Machine-learning estimates, not calculations

estimated HSE06 predicts that I on Si's site next to a vacancy of C in 4H-SiC [P63mc] has a binding energy (positive if they attract) (I_Si(-1) + v_C(0) → I_Si–v_C(-1)) of 4.41 eV. estimated HSE06 predicts that a P-for-Mo substitution complexed with a Nb-for-Mo substitution (P_Mo–Nb_Mo) in 2H-MoS2 has a binding energy (positive if they attract) (Nb_Mo(-1) + P_Mo(0) + h⁺ → Nb_Mo–P_Mo(0)) of 0.15 eV. ML-HSE06 gives a F-vacancy complex (V_C–F_C) in cubic diamond (C) a binding energy (positive if they attract) (F_C(0) + v_C(-1) → F_C–v_C(-1)) of 5.4 eV. ML-estimated HSE06 predicts that a zirconium–oxygen divacancy (V_Zr–V_O) in monoclinic ZrO2 [#14] has a binding energy (positive if they attract) (v_O(+2) + v_Zr(-4) → v_O–v_Zr(-2)) of 3.08 eV.